Compound, Space group, Case, Theory, Remark, Result
Zr5Sc5Co5Rh2, P2/m, -, ML-r2SCAN, -, plasma frequency 2.24 eV
tetragonal Ba4Y3ScF20, P4/mmm, -, ML-r2SCAN, without LO-TO splitting, highest zone-center phonon 503 cm⁻¹
cuspidine-type La4Ga2O9, -, -, ML-r2SCAN, -, hole mass 10.2 m_e
1L WSSe (S side down) on a Pd(111) electrode, -, -, ML-r2SCAN+rVV10 with HSE06 band edges, this method failed a lab check, electron barrier 0.90 eV
two-layer CoI2, -, -, ML-r2SCAN+rVV10, this method failed a lab check, work of separation 0.217 J/m²
C2/c Lu2SiO5(11-1) on top of Fm-3m BaS(100), -, -, ML-r2SCAN+rVV10 with HSE06 band edges, -, valence offset (film less substrate) -1.91 eV
cubic NbNiCuCd, F-43m, -, ML-r2SCAN, -, predicted band gap 0.00 eV
trigonal PdHf2O6, P-31m, -, ML-r2SCAN, -, bulk modulus 213 GPa
orthorhombic Ba3Hf4Cu8Sb9Ir2, Pmma, "neutral Vac_Ba defect, Ba-rich", ML-PBEsol, -, formation energy 3.36 eV
"BaZr0.25Ge0.75O3–PbHf0.25Ti0.75O3 heterointerface, pseudomorphic on KNbO3(001)", -, -, an ML model of a dielectric-dependent hybrid+SOC, this method failed a lab check, hole barrier from the first layer into the second -1.04 eV
tetragonal Ti4Rh3, I4/mmm, -, ML-r2SCAN, -, predicted band gap 0.00 eV
hexagonal Ti3Nb3Co8CuRh, P-6m2, -, ML-r2SCAN, -, predicted band gap 0.00 eV